Rough figures, taken from calculations and perturbed at random.

The approximate HSE06 hybrid DFT pairing energy ((Li_Zn-V_Zn)^-2 from Li_Zn^-1 + V_Zn^-1, energy released on pairing) for a vacancy–Li defect pair (V_Zn–Li_Zn) in wurtzite zinc monoxide (remark: Li_Zn probably holds its hole too weakly here) is about 0.14 eV.
Approximate HSE06 hybrid DFT pairing energy (Fermi level at the valence band maximum, energy released on pairing) for B on Si's site next to interstitial Mn in diamond cubic Si (Fd-3m): 1.07 eV.
For a Mn–C defect pair (Mn_Ga–C_Ga) in α-gallium mononitride, the approximate HSE06 hybrid DFT pairing energy (Fermi level at the conduction band minimum, energy released on pairing) is 1.0 eV.
The table lists the approximate HSE06 hybrid DFT pairing energy ((Ca_Al-Ca_Al)^-1 from Ca_Al^-1 + Ca_Al^0, energy released on pairing) for Ca on Al's site next to Ca on Al's site in alpha-Al2O3 (R-3c) as about 0.38 eV.
Next is a Li–vacancy defect pair (Li_i–V_Si) in diamond cubic elemental silicon, where approximate r2SCAN meta-GGA puts the pairing energy ((V_Si-Li_i)^+1 from V_Si^0 + Li_i^+1, energy released on pairing) at 0.66 eV.
We consider a vacancy of O next to a vacancy of Sn in alpha-SnO (P4/nmm), for which the approximate HSE06 hybrid DFT pairing energy ((V_O-V_Sn)^0 from V_O^+2 + V_Sn^-2, energy released on pairing) is about 1.6 eV.
